A fitted model's guesses (not simulated directly)

We ran ML-RPBE on the (110) surface of BeCd3Te4 (P-43m) and found that its RPBE-calculated oxygen adsorption energy ΔE_O* is 0.80 eV.
When a single Cd ↔ Zr site swap in CdO3Zr (Pbam, orthorhombic) (charge: 0) is calculated with ML-DFT (r2SCAN), the close anti-site pair energy is 1.29 eV.